Calculated results with some random noise added

Calculations on the (N_O–S_O) defect complex in monoclinic hafnium oxide with approximate DFT-HSE06 (remark: a level of N_O–S_O may be missing) yield an association energy (energy released on pairing) for neutral pair from neutral constituents of 0.94 eV.